At the ML-DFT (r2SCAN) level, V$_3$Ru$_4$Ge (Cm, No. 8) shows a predicted band-gap energy of 0.00 eV.
At the ML-r2SCAN+rVV10 level, C$_{10}$H$_8$CdN$_2$O$_2$S$_2$ (P2$_1$/c, No. 14) shows a predicted band-gap energy of 2.99 eV.
According to ML-DFT (r2SCAN), Co$_4$Sn$_5$ (P$\bar{1}$, No. 2) has a predicted band-gap energy of 0.00 eV.
At the ML-r2SCAN+rVV10 level, IrV2O7 (C2) shows a predicted band-gap energy of 0.00 eV.
At the ML-r2SCAN+rVV10 level, Cd(BF$_4$)$_2$ (C2/c, No. 15) shows a predicted band-gap energy of 6.64 eV.
At the ML-DFT (r2SCAN) level, TbBi$_2$O$_4$Br (P4/mmm, No. 123) (remark: 4f levels left out) shows a predicted band-gap energy of 1.80 eV.
According to ML-r2SCAN+rVV10, GeAs2O7 (Pnn2) has a predicted band-gap energy of 3.38 eV.
At the ML-optB86b-vdW level, BiClF$_2$ (P2$_1$/m, No. 11) shows a predicted band-gap energy of 3.61 eV.
According to ML-r2SCAN+rVV10, LiTlGaSbO$_6$ (R3, No. 146) has a predicted band-gap energy of 1.57 eV.
At the ML-r2SCAN+U+rVV10 level, Sr$_3$NiInO$_6$ (P2$_1$/c, No. 14) shows a predicted band-gap energy of 0.85 eV.
According to ML-DFT (r2SCAN), RuSb$_4$ (R$\bar{3}$m, No. 166) has a predicted band-gap energy of 0.00 eV.
According to ML-DFT (r2SCAN), Ag$_3$Al (Imm2, No. 44) has a predicted band-gap energy of 0.00 eV.
At the ML-r2SCANh level, ZnAl$_2$GeP$_4$ (I$\bar{4}$, No. 82) shows a predicted band-gap energy of 2.01 eV.
At the ML-DFT (r2SCAN) level, Zn$_3$CoSe$_4$ (P$\bar{4}$m2, No. 115) shows a predicted band-gap energy of 1.48 eV.
At the ML-r2SCAN+rVV10 level, Ti2Ru2Se2SO7 (P4/mmm) shows a predicted band-gap energy of 0.00 eV.
At the ML-r2SCAN+rVV10 level, La2CdS4 (I-42d) shows a predicted band-gap energy of 2.30 eV.